Machine-learning estimates, not calculations

surrogate DFT-HSE06 gives the Al_N–La_Al complex in wurtzite aluminum nitride (space group No. 186) a binding energy (positive if they attract) (Al_N(0) + La_Al(0) → Al_N–La_Al(0)) of 0.89 eV.
estimated DFT-r2SCAN predicts that diffusion of C-site O via C vacancies in silicon carbide (SiC) (space group No. 186) (4H, q = -2) has a migration barrier of 3.9 eV.
surrogate DFT-HSE06 gives diffusion of O-site N via O vacancies in hafnium oxide (HfO2) (space group No. 14) (monoclinic, q = +3) a migration barrier of 2.11 eV.